These calculated values have been blurred a little, so none is exact.

The approximate dielectric-dependent hybrid + spin-orbit coupling data give the barrier height for holes going from the first layer to the second layer for the β-Al0.25In0.25Ga1.5O3/β-Al1.5In0.25Ga0.25O3 heterojunction, strained to β-Ga2O3 (001) (remark: this method failed a lab check: barrier for holes) as 0.02 eV.
Approximate HSE06 + spin-orbit coupling | the Al0.875Ga0.125As0.6875P0.3125/GaAs heterojunction, strained to GaAs (001) | barrier height for holes going from the first layer to the second layer | about -0.6 eV
Approximate HSE06 + spin-orbit coupling barrier height for holes going from the first layer to the second layer for CdS/MgS0.625Te0.375 on InP(001): about -0.9 eV.
If approximate HSE06 + spin-orbit coupling is used for the InxGa1−xAs (x = 0.3125)/InP heterojunction, strained to InP (001), the resulting barrier height for holes going from the first layer to the second layer is 0.48 eV.
For the barrier height for holes going from the first layer to the second layer of the InAs1−xSbx (x = 0.1875)/In0.5Ga0.5As0.9375Sb0.0625 heterojunction, strained to GaSb (001), approximate HSE06 + spin-orbit coupling yields 0.1 eV.
Checked the approximate HSE06 + spin-orbit coupling barrier height for holes going from the first layer to the second layer for the GaAs1−xSbx (x = 0.5625)/Al0.25Ga0.75As0.3125Sb0.6875 heterojunction, strained to InP (001) and got about 0.0 eV.
With exchange and correlation described by approximate HSE06 + spin-orbit coupling, the barrier height for holes going from the first layer to the second layer for the ZnS0.0625Se0.875Te0.0625/ZnSe heterojunction, strained to MgS (001) is about 0.32 eV.
Next is In0.375Al0.625P/AlAs0.8125P0.1875 on GaAs(001), where approximate HSE06 + spin-orbit coupling puts the barrier height for holes going from the first layer to the second layer at about -0.32 eV.
Using approximate HSE06 + spin-orbit coupling, we find that the barrier height for holes going from the first layer to the second layer for Si0.78125Ge0.21875/Si0.25Ge0.75 on Si0.5Ge0.5(110) is about -0.53 eV.
